Estimates from a network trained on simulations for known or invented materials (not simulated directly):

compound, symmetry, theory, estimated VBM–CBM gap [eV]
Li5InTe3, #63, ML-HSE06, 1.06